Estimates for ideal, clean interfaces

With ML-estimated r²SCAN+rVV10, we obtain for Pm-3m TiRu(111) on P4/nmm TaMoN(001) an ideal work of separation (W_sep) of 2.75 J m-2.
With ML-estimated r²SCAN+rVV10, we obtain for orthorhombic dicobalt silicide (001) deposited on MAX-phase Zr2InN(0001) an ideal work of separation (W_sep) of 4.37 J m-2.
With ML-estimated r²SCAN+rVV10, we obtain for orthorhombic FeAl6(100) deposited on A15 trichromium silicide (110) an ideal work of separation (W_sep) of 4.71 J m-2.
With ML-estimated r²SCAN+rVV10, we obtain for I4/mcm Mo2B(211) on P-6m2 TaN(10-11) an ideal work of separation (W_sep) of 4.93 J m-2.
Calculations on monoclinic hafnium triselenide (10-1) deposited on tetragonal copper aluminum disulfide (110) with ML-estimated r²SCAN+rVV10 yield an ideal work of separation (W_sep) of 0.53 J m-2.
Calculations on cubic PdCu3(110) deposited on tetragonal Ta3B2(110) with ML-estimated r²SCAN+rVV10 yield an ideal work of separation (W_sep) of 4.3 J m-2.
With ML-estimated r²SCAN+rVV10, we obtain for P4/mbm Nb3Si2(100) on P213 RuSi(100) (remark: this method failed a lab check: work of separation) an ideal work of separation (W_sep) of 4.35 J m-2.
Calculations on cubic titanium nitride (100) deposited on tetragonal dititanium nitride (110) with ML-estimated r²SCAN+rVV10 yield an ideal work of separation (W_sep) of 3.46 J m-2.
With ML-estimated r²SCAN+rVV10, we obtain for monoclinic tantalum diarsenide (10-1) deposited on hexagonal cadmium(10-10) an ideal work of separation (W_sep) of 1.02 J m-2.
With ML-estimated r²SCAN+rVV10, we obtain for cubic TiRu(111) deposited on orthorhombic titanium monosilicide (001) an ideal work of separation (W_sep) of 3.8 J m-2.
Calculations on Fm-3m Ir(100) on Cmcm NiB(111) with ML-estimated r²SCAN+rVV10 yield an ideal work of separation (W_sep) of 4.94 J m-2.
With ML-estimated r²SCAN+rVV10, we obtain for cubic ZrMo2(111) deposited on hexagonal technetium(10-10) an ideal work of separation (W_sep) of 5.27 J m-2.